Compound	Method	n-type barrier height [eV]
Li3PO4 (110) with a Rh (001) overlayer	ML-r2SCAN+rVV10 with HSE06 band edges	4.75
PbWO4 (001) with a Cu3Au (111) overlayer	ML-r2SCAN+rVV10 with HSE06 band edges	1.45
CuAlO2 (01−12) with a Re (0001) overlayer	ML-r2SCAN+rVV10 with HSE06 band edges	1.82
BaF2 (111) with a Sc (0001) overlayer	ML-r2SCAN+rVV10 with HSE06 band edges	1.54